# Estimates from a network trained on simulations for real and hypothetical materials (not first-principles results)

| crystal | space group | system | functional | remark | ionisation energy [eV] |
|---|---|---|---|---|---|
| Ba₆N₂S₃ (112̄0) surface | R3̄c | - | ML-r²SCAN | - | 2.80 |
| BrTeSe3 | P-1 | (001) surface | ML-r2SCAN+rVV10 | - | 5.70 |
| WSbCl (101̄1) surface | P6₃mc | - | ML-r2SCAN+rVV10 | - | 4.74 |
| copper iron selenide CuFeSe₂ | P1 | (11̄0) facet | ML-r2SCAN+rVV10 | - | 5.49 |
| CsInF3 | Pm | (102) surface | ML-r2SCAN+rVV10 | - | 5.22 |
| Rb₂Sb₂O₉P₂ (010) surface | P2₁/c | - | ML-r²SCAN | - | 5.66 |
| BaMo3S6 | Amm2 | (001) surface | ML-r²SCAN | - | 2.00 |
| Si₂Ge₆Te₁₁Se₃ (11̄1) surface | P1 | - | ML-r2SCAN+rVV10 | - | 5.22 |
| C₂₈H₃₀O₂N₈Se₈S₄ (011̄) surface | P1̄ | - | ML-r2SCAN+rVV10 | - | 4.91 |
| Sn₃TiBa₄Te₁₂O₃₆ (0001) surface | P312 | - | ML-r²SCAN | - | 4.91 |
| SnI₄O₁₂ (012̄) surface | P1̄ | - | ML-r2SCAN+rVV10 | - | 7.27 |
| Cd₂SiS₄ (100) surface | Pnma | - | ML-r²SCAN | - | 6.59 |
| Ca₆AsP₃O₁₆ (010) surface | Cm | - | ML-r²SCAN | - | 5.93 |
| NaRaScB₂O₆ (101̄4) surface | R3̄ | - | ML-r2SCAN+rVV10 | - | 5.06 |
| barium titanium sulfide Ba₂TiS₄ | Pnma | (010) facet | ML-r2SCAN+rVV10 | - | 5.86 |
| AlInFeAs₂Se (010) surface | Pmn2₁ | - | ML-r²SCAN | - | 4.78 |
| AsSe2 | C2/m | (001) surface | ML-r2SCAN+rVV10 | - | 5.15 |
| AlCoGeO₅ (011̄) surface | P1̄ | - | ML-r²SCAN | - | 6.66 |
| aluminum chloride AlCl₃ | R3̄c | (112̄0) facet | ML-r²SCAN | - | 8.49 |
| CaCu2GeSe4 | P3221 | (01-12) surface | ML-r²SCAN | - | 5.15 |
| Li2CaSiO4 | P3121 | (10-10) surface | ML-r²SCAN | - | 4.81 |
| calcium manganese oxide Ca₃MnO₄ | Cmmm | (221) facet | ML-r²SCAN | - | 3.10 |
| Ho₃TaSiSn₂O₁₃ (111) surface | C222₁ | - | ML-r2SCAN+rVV10 | 4f levels left out | 6.62 |
| RbP₃O₈ (101̄0) surface | P3̄ | - | ML-r²SCAN | - | 7.64 |
| aluminum gallium nitride Al₄GaN₅ | Cmc2₁ | (010) facet | ML-r²SCAN | - | 5.88 |
| Y₄SiO₈ (201̄) surface | C2/m | - | ML-GGA-PBEsol | - | 6.31 |
| iron aluminum sulfide FeAl₂S₄ | I4̄ | (112) facet | ML-r²SCAN | - | 5.43 |
| gold tin oxide Au₄Sn₃O₁₂ | R3̄ | (0001) facet | ML-r²SCAN | - | 7.44 |
| LaIF2 | R-3m | (0001) surface | ML-r²SCAN | - | 7.22 |
| BaHfP₂O₈ (0001) surface | P3̄ | - | ML-r²SCAN | - | 5.56 |
| barium zinc hafnium sulfide Ba₆Zn₆HfS₁₄ | I4/mcm | (114) facet | ML-r²SCAN | - | 4.89 |
| Ti₂GaSbO₈ (001) surface | P2/m | - | ML-r²SCAN | - | 7.96 |